Machine-learning estimates, not calculations

Within estimated r2SCAN+rVV10, Pm-3n V3Si(110) on Fm-3m Fe3Al(110) is found to have a W_sep of 4.35 J m⁻².
Within estimated r2SCAN+rVV10, CrB(010) on a Ba2Nb5O9(001) substrate is found to have a W_sep of 4.23 J m⁻².
Within estimated r2SCAN+rVV10, Fm-3m YP(100) on P21/m HfTe3(001) is found to have a W_sep of 0.77 J m⁻².
Sn(100)/GeO2(0001) (quartz structure) was studied in estimated r2SCAN+rVV10 (remark: this method failed a lab check: a work of adhesion's change between two substrates), where its W_sep equals 0.34 J m⁻².
Within estimated r2SCAN+rVV10, WC(10-10) on a BaPd(010) substrate is found to have a W_sep of 1.97 J m⁻².
Y5Ge3(10-10) on an InTe(100) substrate was studied in estimated r2SCAN+rVV10, where its W_sep equals 1.84 J m⁻².
Within estimated r2SCAN+rVV10, Zr(0001)/Sc2Si2O7(110) (thortveitite type) (remark: this method failed a lab check: a work of adhesion's change between two substrates) is found to have a W_sep of 1.62 J m⁻².
Li(110) on a Na(100) substrate was studied in estimated r2SCAN+rVV10, where its W_sep equals 0.61 J m⁻².
Within estimated r2SCAN+rVV10, IrSi(011) on an Y2C(10-14) substrate is found to have a W_sep of 3.14 J m⁻².
I4/mmm Gd2BiO2(101) on Fm-3m PbF2(111) was studied in estimated r2SCAN+rVV10 (remark: this method failed a lab check: work of separation), where its W_sep equals 1.28 J m⁻².
Nb(110)/InTaO4(−111) (wolframite type) was studied in estimated r2SCAN+rVV10 (remark: this method failed a lab check: a work of adhesion's change between two substrates), where its W_sep equals 2.59 J m⁻².
Within estimated r2SCAN+rVV10, Pd4Se(100) on an Ir(100) substrate is found to have a W_sep of 4.61 J m⁻².